the lead metastannate/potassium tantalate interface, coherently strained to (001)-oriented SrZr₀.₅Sn₀.₅O₃ was studied in an ML model of a dielectric-dependent hybrid+SOC (remark: this method failed a lab check), where its valence band offset ΔEv (positive if lower in KTaO₃) equals 0.39 eV. Within ML-r2SCAN+rVV10, monolayer PtS2 on Cu(110) is found to have a work of separation without relaxation of 1.43 J/m^2. Within ML-DD-RSH-CAM, N replacing Se in LaBiCu₂O₂Se₂ (space group P4mm) (remark: further charges may be stable) is found to have a (0/-) charge transition level above the VBM of 0.64 eV. Cu migration by the vacancy mechanism in Cu2HgGeTe4 (space group I-42m) (charge: 1, path: the easiest) was studied in ML-HSE06 on a learned potential's paths, where its activation energy for migration equals 0.97 eV. Zr₃Ga₅Ge₆ (space group R3̄) was studied in an ML model of the bands' velocities (r2SCAN, with PBEsol's spin-orbit correction), where its r2SCAN plasma frequency equals 3.51 eV. Within ML-DFT (r2SCAN), Ta₃Mn₅Nb₃Cr (space group P4/mbm) is found to have a B0 of 241 GPa. AlV₂Fe₃Ni₈Ge₂(0001) (space group R3̄m) was studied in ML-DFT (r2SCAN), where its electron work function equals 4.84 eV. Within ML-hybrid DFT (HSE06), La₂Ni₃RuGa₄ (space group P4̄m2) is found to have an estimated electronic band gap of 0.00 eV. a-HfO₂ covered by titanium monosilicide was studied in ML-DFT (r2SCAN) (remark: a learned potential made the glass; this method failed a lab check), where its WF_eff equals 3.72 eV. Within ML-r2SCAN with hybrid band edges, amorphous Si0.6Ti0.4O2 on monolayer WSe2 (remark: a learned potential made the glass; this method failed a lab check) is found to have an electron injection barrier of 0.48 eV. Within ML-r2SCAN+rVV10, Im-3m Cs(110) on P41212 TeO2(100) (remark: this method failed a lab check) is found to have an ideal work of separation of 1.39 J/m^2. the In₀.₁₈₇₅Ga₀.₈₁₂₅As₀.₆₈₇₅Sb₀.₃₁₂₅/gallium arsenide interface, coherently strained to (001)-oriented GaAs was studied in ML-HSE06+SOC (remark: this method failed a lab check), where its valence band offset ΔEv (positive if lower in GaAs) equals 0.56 eV.